Output of a DFT surrogate for known or invented materials (not first-principles results):

Crystal; Space group; Case; Theory; E_vac − E_VBM [eV]
HgMnF6 (0001); R-3; from the bulk band edges; ML-HSE06; 10.76